## AgSbF$_{4}$ (space group C2)
ML-r2SCAN+rVV10 results
max. phononic bandgap width: 45 cm^-1

## potassium rhodium antimonide (KRh$_{2}$Sb$_{2}$) (space group Pnma)
ML-r2SCAN results
max. phononic bandgap width: 8 cm^-1